Neural-network predictions for possibly hypothetical materials (not calculations).

[ML-r2SCAN+rVV10 with HSE06 band edges] CuPd(110)–rhombohedral perovskite-type LaAlO3(10−14) interface: electron injection barrier = 1.97 eV
[ML-r2SCAN+rVV10] InGaAs2(100) (P-4m2) [zincblende (110)] on top of PbS(100) (Fm-3m) (remark: this method failed a lab check): work of interfacial separation = 0.52 J/m2
[ML-PBEsol] Co4Os3 [Immm]: bulk modulus B = 324 GPa
[ML-RPBE] copper aluminum germanide (Cu4AlGe3) [No. 146], (3-1-21)-oriented surface: E_ad of O using RPBE = -0.33 eV
[ML-r2SCAN+rVV10] Sc0.62Ba0.38O1.31 glass (remark: a learned potential made the glass): Young's modulus = 74 GPa
[ML-r2SCAN, quasi-harmonic to first order] lithium fluoride (LiF): average linear CTE at 300 K (r2SCAN) = 27.0 ppm/°C
[ML-r2SCAN+rVV10] Os(0001)–scheelite-type CaMoO4(001) interface (remark: this method failed a lab check): work of separation (WoS) = 1.00 J/m2
[ML-r2SCAN] Hg2MoO3(SeO3) [No. 57]: estimated VBM–CBM gap = 2.31 eV